Throughout this document, values are a machine-learned model's estimates of what the named functional would produce, not calculations or measurements. Some random noise has been added.

Turning to W at an interstitial site in the first coordination shell of one S atom in place of a host O atom in rutile TiO2, the estimated HSE06 pair binding strength (energy by which the neutral pair lies below its separate neutral constituents) amounts to 0.65 eV.
What does estimated HSE06 give for the defect-defect binding energy of SiGe, ordered as zinc blende (the real alloy is random) containing interstitial Cu and the N-on-Si substitution as nearest neighbours (remark: all defects neutral)? 0.6 eV.
The estimated r2SCAN result for the interfacial dopant segregation energy of a substitutional Bi atom at the Si(111) face beneath a layer of PtGe (MnP type) (remark: an idealized interface) is -0.86 eV.
For an interstitial Cr atom at the plane of contact between Cu (fcc) and SiGe(110) (remark: an idealized interface), the interfacial dopant segregation energy at the estimated r2SCAN level of theory is about -1.3 eV.
Here the total neutral-cluster binding energy for a vacant site bordered by one C and three Mg in substitutional positions in Si (Fd-3m) is given by estimated HSE06 as about 4.6 eV.
Result for a single Au atom replacing Ge in the first coordination shell of a single vanadium interstitial in SiGe, ordered as zinc blende (the real alloy is random), estimated HSE06 level, neutral complex binding energy: 2.3 eV.
